Estimated by a model fitted to DFT

ML-predicted r2SCAN+rVV10 predicts that the Nb(100)/Cr2AlC(0001) interface has a work of separation per unit area of 4.51 J m⁻².
ML-predicted r2SCAN+rVV10 predicts that the YPt2(110)/GaP(110) interface (remark: this method failed a lab check: work of separation) has a work of separation per unit area of 1.92 J m⁻².
ML-predicted r2SCAN+rVV10 predicts that the K2S(110)/CuAlS2(110) interface has a work of separation per unit area of 0.76 J m⁻².
ML-predicted r2SCAN+rVV10 predicts that the Pt3Si(11-1)/TlAgTe(001) interface (remark: this method failed a lab check: work of separation) has a work of separation per unit area of 1.68 J m⁻².
ML-predicted r2SCAN+rVV10 predicts that Fm-3m Au(110) on P21/c As2S3(010) (remark: this method failed a lab check: work of separation) has a work of separation per unit area of 0.71 J m⁻².
ML-predicted r2SCAN+rVV10 gives the PaIr3(100)/rhombohedral CuAlO2(01-12) interface (remark: this method failed a lab check: work of separation) a work of separation per unit area of 1.62 J m⁻².
ML-predicted r2SCAN+rVV10 gives the AgGaTe2(110)/PbSe(110) interface a work of separation per unit area of 0.72 J m⁻².
ML-predicted r2SCAN+rVV10 predicts that the Ni5Ge3(100)/fcc Co(110) interface has a work of separation per unit area of 3.93 J m⁻².
ML-predicted r2SCAN+rVV10 gives the TaN(10-10) (P-62m)/NbIr3(100) interface a work of separation per unit area of 4.62 J m⁻².
ML-predicted r2SCAN+rVV10 gives the NbPd3(101)/AlGaAs2(100) [zincblende (110)] interface (remark: this method failed a lab check: work of separation) a work of separation per unit area of 2.79 J m⁻².
ML-predicted r2SCAN+rVV10 predicts that the BaCu2O2(001)/tetragonal BaTiO3(100) interface has a work of separation per unit area of 2.55 J m⁻².
ML-predicted r2SCAN+rVV10 predicts that the YGe(010)/PdHg(101) interface has a work of separation per unit area of 2.15 J m⁻².
ML-predicted r2SCAN+rVV10 gives the Bi4Ge3O12(110)/ZnTe(110) interface a work of separation per unit area of 0.48 J m⁻².
ML-predicted r2SCAN+rVV10 predicts that the La2Zr2O7(110)/Cu3TaS4(110) interface has a work of separation per unit area of 0.75 J m⁻².
ML-predicted r2SCAN+rVV10 gives the CoAl(110)/W-ended W2B(001) interface (remark: this method has passed no lab check, and failed one on pairs that react) an interface separation energy of 5.12 J m⁻².
ML-predicted r2SCAN+rVV10 gives the CuTe(001)/AgScO2(01-12) interface (remark: this method failed a lab check: work of separation) a work of separation per unit area of 0.38 J m⁻².
ML-predicted r2SCAN+rVV10 predicts that the TiRu(111)/Re(10-10) interface has a work of separation per unit area of 4.65 J m⁻².
ML-predicted r2SCAN+rVV10 gives the VTc(111)/V2B3(010) interface a work of separation per unit area of 5.14 J m⁻².
ML-predicted r2SCAN+rVV10 gives the Pt3Sn(111)/MoSi2(101) interface (remark: this method has passed no lab check, and failed one on pairs that react) an interface separation energy of 3.34 J m⁻².
ML-predicted r2SCAN+rVV10 gives the YGe(010)/BeO(10-10) interface (remark: this method failed a lab check: work of separation) a work of separation per unit area of 1.58 J m⁻².
ML-predicted r2SCAN+rVV10 predicts that the YbSi2(11-20)/monoclinic HfO2(11-1) interface (remark: this method failed a lab check: work of separation) has a work of separation per unit area of 1.12 J m⁻².
ML-predicted r2SCAN+rVV10 predicts that the FeNi3(111)/MoP(0001) interface has a work of separation per unit area of 4.94 J m⁻².
ML-predicted r2SCAN+rVV10 gives the ZrNi3(0001)/NdCd(100) interface a work of separation per unit area of 3.14 J m⁻².
ML-predicted r2SCAN+rVV10 gives the IrF3(10-11)/rhombohedral Al2O3(01-12) interface a work of separation per unit area of 1.46 J m⁻².
ML-predicted r2SCAN+rVV10 gives the Ti2GaC(0001)/Pd7Se2(100) interface a work of separation per unit area of 4.42 J m⁻².
ML-predicted r2SCAN+rVV10 predicts that P-3m1 ZrTe2(0001) on I4/mmm K2HgO2(110) (remark: this method failed a lab check: work of separation) has a work of separation per unit area of 0.29 J m⁻².
ML-predicted r2SCAN+rVV10 gives the HgIn(11-20)/Ca2Si(001) interface (remark: this method failed a lab check: work of separation) a work of separation per unit area of 1.43 J m⁻².
ML-predicted r2SCAN+rVV10 gives the NbRu(110)/CrO2(110) interface a work of separation per unit area of 3.47 J m⁻².
ML-predicted r2SCAN+rVV10 predicts that the Sc3InN(110)/Cr2AlC(10-10) interface has a work of separation per unit area of 2.26 J m⁻².
ML-predicted r2SCAN+rVV10 gives the YPt2(110)/hexagonal GaN(10-10) interface (remark: this method failed a lab check: work of separation) a work of separation per unit area of 2.38 J m⁻².
ML-predicted r2SCAN+rVV10 gives the GaSb(100)/ZnGa2O4(100) interface a work of separation per unit area of 1.66 J m⁻².
ML-predicted r2SCAN+rVV10 predicts that the hexagonal La(0001)/Na3PaF8(110) interface (remark: this method failed a lab check: work of separation) has a work of separation per unit area of 1.01 J m⁻².